Machine-learning estimates, not calculations

bcc W(110) with a Zr2InN(0001) overlayer
functional: ML-r2SCAN+rVV10
work of separation: 5.06 J/m²

Bi2SiO5(100) with a ZrB12(100) overlayer
functional: ML-r2SCAN+rVV10
remark: this method failed a lab check: work of separation
work of separation: 2.86 J/m²

Fm-3m NbN(100) on Fd-3m TiW(110) [bcc (110)]
functional: ML-r2SCAN+rVV10
work of separation: 3.32 J/m²

WO3(001) with a Cu2ZnSnS4(100) overlayer
functional: ML-r2SCAN+rVV10
work of separation: 0.41 J/m²

CaMg2As2(0001) with a Ni3Ge(111) overlayer
functional: ML-r2SCAN+rVV10
remark: this method failed a lab check: work of separation
work of separation: 1.5 J/m²

Ru2B3(10-12) with an Ag3Sn(001) overlayer
functional: ML-r2SCAN+rVV10
work of separation: 2.73 J/m²

FeSi2(110) with a Cu2CdSiS4(010) overlayer
functional: ML-r2SCAN+rVV10
work of separation: 1.24 J/m²

Pd20Te7(11-20) with a Co2AlSi2(0001) overlayer
functional: ML-r2SCAN+rVV10
work of separation: 2.85 J/m²

TaNi3(001) with a V(100) overlayer
functional: ML-r2SCAN+rVV10
work of separation: 4.6 J/m²

LaSn3(110) with an Yb3Si5(10-11) overlayer
functional: ML-r2SCAN+rVV10
work of separation: 1.54 J/m²

PdS2(001) with a Cu2CdSnS4(001) overlayer
functional: ML-r2SCAN+rVV10
work of separation: 0.46 J/m²

LaPt2(100) with a K(100) overlayer
functional: ML-r2SCAN+rVV10
work of separation: 1.17 J/m²